Estimates, from a fitted model

# ML-estimated electron effective mass [free electron masses]; ML-estimated Debye temperature Θ_D [K]; ML-estimated formation energy [eV/atom]; ML-estimated thermal expansion coefficient α [10⁻⁶ K⁻¹]
NSn = 0.270 348 0.06 11
Cd7Hg2Se9 = 0.069 172 -0.61 3.2
Bi2CdMg3Se7 = 0.289 218 -0.86 14
B6ClO10Rb3 = 0.56 434 -2.62 20
CaTe3 = 0.325 182 -0.86 19
AlCl4Rb = 0.468 166 -2.09 33
Sn0.68Ti0.32Se2 = 0.59 195 -0.66 14
Ga2P3PrSb2Zn3 = 0.286 278 -0.49 10
Al0.1Ga0.9N = 0.224 638 -0.81 4.2
Ca5Mo2O9 = 4.63 499 -2.86 11
Cd1.45In0.143Al0.957Sn0.45O4 = 0.303 435 -2.19 7.8
Mg0.4Cd0.6SnAs2 = 0.0430 237 -0.24 5.0
Sn2SeBr2 = 0.289 156 -0.66 24
Co2HgSe4 = 0.496 223 -0.35 12
Nb6Br11 = 3.79 175 -1.04 22